crystal; symmetry; case; method; result
tetragonal B2SeS2; I41md; temperature: 300; ML-r2SCAN meta-GGA; mean lattice thermal conductivity with one isotope of each element at 300 K by the Boltzmann equation in r2SCAN 19 W/(m K)
cubic CaMg7O8; Fm-3m; temperature: 300; ML-r2SCAN meta-GGA; mean lattice thermal conductivity with one isotope of each element at 300 K by the Boltzmann equation in r2SCAN 16 W/(m K)
monoclinic vanadyl phosphate (VO(PO4)); P21/c; evaluated at temperature T = 300 K; ML-r2SCAN+rVV10; isotopically pure lattice thermal conductivity 6 W/(m K)
monoclinic Ag2CuF6; P21/c; evaluated at temperature T = 300 K; ML-r2SCAN meta-GGA; isotopically pure lattice thermal conductivity 1.6 W/(m K)